Learned estimates of DFT results for possibly hypothetical materials.

When a-SiAlON (32.8 at.% Si, 6.7 at.% Al, 30.3 at.% O and 30.3 at.% N) is calculated with ML-r2SCAN with HSE06's shift (remark: a learned potential made the glass; this method failed a lab check), the predicted Tauc bandgap E$_{g}$ is 5.2 eV.
When a-As-Si-Te-Sb (20 at.% Si, 16 at.% Te and 6 at.% Sb, balance As) is calculated with ML-HSE06 (remark: a learned potential made the glass), the predicted E$_{g}$ excluding tail states is 1.6 eV.
When CrMoF$_{7}$ (space group P$\bar{1}$) is calculated with ML-r2SCAN+U, the predicted band-gap energy is 1.8 eV.
We ran an ML model of a dielectric-dependent hybrid + spin-orbit coupling on a BaSnO$_{3}$/Sr$_{0.5}$Ba$_{0.5}$TiO$_{3}$ heterostructure, strained to LaLuO$_{3}$ (001) (remark: this method failed a lab check) and found that its ΔE$_{v}$ (first layer relative to the second layer) is -0.8 eV.
When Y2CoOs3Si4 (space group C222) is calculated with ML-HSE06, the predicted band-gap energy is 0.0 eV.
When vanadium substituting for Ga in In$_{3}$GaO$_{6}$ (space group R$\bar{3}$) (Δμ at the growth limit of lowest defect ΔH$_{f}$) is calculated with ML-r2SCAN with HSE06 band edges (remark: further charges may be stable), the defect formation energy at mid-gap is -1.3 eV.
When Sr$_{2}$Al$_{3}$ScSn$_{4}$ (space group P$\bar{4}$m2) is calculated with ML-r²SCAN, the Drude plasma frequency is 4.3 eV.
We ran ML-r2SCAN+rVV10 with HSE06 band edges on In substituting for Cd (In$_{Cd}$) in MgCd$_{3}$Te$_{4}$ (space group P$\bar{4}$3m) (remark: further charges may be stable) and found that its (0/-1) thermodynamic transition level above the valence band edge is 2.0 eV.